# Learned estimates of DFT results (not simulated directly)

ML-r2SCAN+rVV10 run on CuAgGeBiI2O12 in P-3m1 finished: directionally averaged lattice thermal conductivity κl at 300 K for a monoisotopic composition (Peierls–Boltzmann equation, r2SCAN) = 1.92 W/(m K)
ML-r2SCAN meta-GGA run on Zn2MnSe3 in Cc, at T = 300 K finished: isotopically pure lattice thermal conductivity = 11.7 W/(m K)
ML-r2SCAN+rVV10 run on RuOs3Ge4 in R3, at T = 300 K finished: isotopically pure lattice thermal conductivity = 7.8 W/(m K)
ML-r2SCAN meta-GGA run on aluminum orthoniobate (AlNbO4) in Pnc2, temperature: 300 finished: directionally averaged lattice thermal conductivity κl at 300 K for a monoisotopic composition (Peierls–Boltzmann equation, r2SCAN) = 7.2 W/(m K)
ML-r2SCAN meta-GGA run on NaScPbO4 in Imma, at T = 300 K finished: isotopically pure lattice thermal conductivity = 7.5 W/(m K)
ML-r2SCAN+rVV10 run on As4Se2S3 in C2/c finished: directionally averaged lattice thermal conductivity κl at 300 K for a monoisotopic composition (Peierls–Boltzmann equation, r2SCAN) = 1.33 W/(m K)
ML-r2SCAN meta-GGA run on VFe15P64 in C2, at T = 300 K finished: isotopically pure lattice thermal conductivity = 23.3 W/(m K)
ML-r2SCAN+rVV10 run on K3Al3Sb4P2 in Pbam finished: directionally averaged lattice thermal conductivity κl at 300 K for a monoisotopic composition (Peierls–Boltzmann equation, r2SCAN) = 1.93 W/(m K)
ML-r2SCAN+rVV10 run on Zn2SnSiP4 in I-4 finished: directionally averaged lattice thermal conductivity κl at 300 K for a monoisotopic composition (Peierls–Boltzmann equation, r2SCAN) = 29.3 W/(m K)
ML-r2SCAN+D4 run on boron monosulfide (BS) in R3m finished: directionally averaged lattice thermal conductivity κl at 300 K for a monoisotopic composition (Peierls–Boltzmann equation, r2SCAN) = 192 W/(m K)
ML-r2SCAN meta-GGA run on Mg8Hg3RuS12 in P-1, at T = 300 K finished: isotopically pure lattice thermal conductivity = 1.62 W/(m K)
ML-r2SCAN+rVV10 run on Ba6Si3Se8S4 in R3c, at T = 300 K finished: isotopically pure lattice thermal conductivity = 0.59 W/(m K)
ML-r2SCAN+U run on TaZn4In2SbO12 in P4/nmm, at T = 300 K finished: isotopically pure lattice thermal conductivity = 5.0 W/(m K)
ML-r2SCAN+rVV10 run on ZrGeTe3Se in Cmc2_1 finished: directionally averaged lattice thermal conductivity κl at 300 K for a monoisotopic composition (Peierls–Boltzmann equation, r2SCAN) = 4.4 W/(m K)
ML-r2SCAN meta-GGA run on Li2CdGeOS3 in Cm finished: directionally averaged lattice thermal conductivity κl at 300 K for a monoisotopic composition (Peierls–Boltzmann equation, r2SCAN) = 5.4 W/(m K)
ML-r2SCAN meta-GGA run on CuMnO2 in R-3m, temperature: 300 finished: directionally averaged lattice thermal conductivity κl at 300 K for a monoisotopic composition (Peierls–Boltzmann equation, r2SCAN) = 30.3 W/(m K)
ML-r2SCAN+rVV10 run on MgTl2Zn3CdTe2Se4 in P2_1, at T = 300 K finished: isotopically pure lattice thermal conductivity = 0.59 W/(m K)
ML-r2SCAN+U+rVV10 run on InCoF4 in C2/m, at T = 300 K finished: isotopically pure lattice thermal conductivity = 1.91 W/(m K)
ML-r2SCAN meta-GGA run on K2InGaSn4 in Cc, temperature: 300 finished: directionally averaged lattice thermal conductivity κl at 300 K for a monoisotopic composition (Peierls–Boltzmann equation, r2SCAN) = 0.95 W/(m K)
ML-r2SCAN meta-GGA run on Sr3CaO4 in Cmmm, at T = 300 K finished: isotopically pure lattice thermal conductivity = 6.8 W/(m K)
ML-r2SCAN meta-GGA run on lanthanum tungsten nitride (LaWN3) in C2/c, at T = 300 K finished: isotopically pure lattice thermal conductivity = 4.0 W/(m K)
ML-r2SCAN+rVV10 run on lead disulfide (PbS2) in Ibam finished: directionally averaged lattice thermal conductivity κl at 300 K for a monoisotopic composition (Peierls–Boltzmann equation, r2SCAN) = 1.03 W/(m K)
ML-r2SCAN meta-GGA run on YZnPO in P4/nmm finished: directionally averaged lattice thermal conductivity κl at 300 K for a monoisotopic composition (Peierls–Boltzmann equation, r2SCAN) = 7.8 W/(m K)
ML-r2SCAN meta-GGA run on Ag2SnTeO6 in R3, at 300 K finished: isotopically pure lattice thermal conductivity = 1.83 W/(m K)